# Approximate values from a learned model for real and hypothetical materials

At the ML-hybrid DFT (HSE06) level, a Pb-site vacancy (VPb) in Ti15PbO32 (P-4m2, tetragonal) (remark: further charges may be stable) shows an E(+1/0) - E_VBM of 1.48 eV.